Values estimated by a neural network for materials that may not exist (not first-principles results).

Calculations on TaPt<sub>3</sub> in contact with Si(110) with ML-r²SCAN yield an areal energy density of the interface of 0.18 J/m2.

Calculations on PdZn in contact with SiGe(100) with ML-r²SCAN yield an areal energy density of the interface of 0.72 J/m2.

With ML-r²SCAN, we obtain for YSb in contact with ZnSe(110) an areal energy density of the interface of -0.63 J/m2.

With ML-r²SCAN, we obtain for TiC in contact with Si(100), with Pt segregation an areal energy density of the interface of 0.60 J/m2.

With ML-r²SCAN, we obtain for Ni<sub>2</sub>Si in contact with InGaP<sub>2</sub>(110) an areal energy density of the interface of 1.26 J/m2.

Calculations on Hf<sub>3</sub>Rh<sub>5</sub> in contact with Si(110) with ML-r²SCAN yield an areal energy density of the interface of 0.04 J/m2.

Calculations on Hf2Ga3 on ZnS(001) with ML-r²SCAN yield an areal energy density of the interface of 0.32 J/m2.

Calculations on ZrPd<sub>3</sub> in contact with 4H-SiC(000-1) with ML-r²SCAN yield an areal energy density of the interface of 1.52 J/m2.

With ML-r²SCAN, we obtain for Sr<sub>5</sub>Si<sub>3</sub> in contact with AlN(000-1) an areal energy density of the interface of 1.53 J/m2.

Calculations on CrPt<sub>3</sub> in contact with β-Ga<sub>2</sub>O<sub>3</sub>(100) with ML-r²SCAN yield an areal energy density of the interface of 2.10 J/m2.

Calculations on PtSi on H-terminated diamond(111) with ML-r²SCAN yield an areal energy density of the interface of 0.29 J/m2.

With ML-r²SCAN, we obtain for YZn in contact with GaN(000-1) an areal energy density of the interface of 0.21 J/m2.

Calculations on ZrVSi in contact with SiGe(100) with ML-r²SCAN yield an areal energy density of the interface of 0.71 J/m2.

With ML-r²SCAN, we obtain for Fe in contact with SiGe(100) an areal energy density of the interface of 3.51 J/m2.

With ML-r²SCAN, we obtain for Ta<sub>2</sub>B in contact with 4H-SiC(000-1) an areal energy density of the interface of 2.54 J/m2.

With ML-r²SCAN, we obtain for IrGe in contact with AlGaSb<sub>2</sub>(001) an areal energy density of the interface of 0.46 J/m2.

With ML-r²SCAN, we obtain for TiSb in contact with Ga<sub>2</sub>AsP(001) an areal energy density of the interface of 0.53 J/m2.

Calculations on TaNi2 on AlGaAs2(001) with ML-r²SCAN yield an areal energy density of the interface of 1.10 J/m2.

With ML-r²SCAN, we obtain for Ca<sub>2</sub>N in contact with Ge(111) an areal energy density of the interface of -0.14 J/m2.

With ML-r²SCAN, we obtain for ZrBi in contact with SiGe(100) an areal energy density of the interface of 0.38 J/m2.

With ML-r²SCAN, we obtain for YGa<sub>2</sub> in contact with 3C-SiC(110) an areal energy density of the interface of 2.07 J/m2.

Calculations on Ti<sub>3</sub>Rh<sub>5</sub> in contact with GaSb(110) with ML-r²SCAN yield an areal energy density of the interface of 0.55 J/m2.

With ML-r²SCAN, we obtain for Ba in contact with β-Ga<sub>2</sub>O<sub>3</sub>(100) an areal energy density of the interface of -4.15 J/m2.

With ML-r²SCAN, we obtain for ScAg<sub>4</sub> in contact with AlN(0001) an areal energy density of the interface of 1.51 J/m2.

Calculations on Yb<sub>3</sub>Si<sub>5</sub> in contact with AlGaN<sub>2</sub>(0001) with ML-r²SCAN yield an areal energy density of the interface of 0.96 J/m2.

With ML-r²SCAN, we obtain for V<sub>3</sub>Rh in contact with 4H-SiC(0001) an areal energy density of the interface of 1.73 J/m2.

With ML-r²SCAN, we obtain for LaSe in contact with ZnO(000-1) an areal energy density of the interface of -1.98 J/m2.

With ML-r²SCAN, we obtain for WB<sub>2</sub> in contact with 3C-SiC(100) an areal energy density of the interface of 2.07 J/m2.

Calculations on HfSi in contact with diamond(111) with ML-r²SCAN yield an areal energy density of the interface of 3.15 J/m2.

Calculations on MoB in contact with BAs(110) with ML-r²SCAN yield an areal energy density of the interface of 2.12 J/m2.

Calculations on Hf<sub>5</sub>Ge<sub>3</sub> in contact with Ge(110) with ML-r²SCAN yield an areal energy density of the interface of 0.80 J/m2.

Calculations on WC in contact with InGaP<sub>2</sub>(001) with ML-r²SCAN yield an areal energy density of the interface of 2.15 J/m2.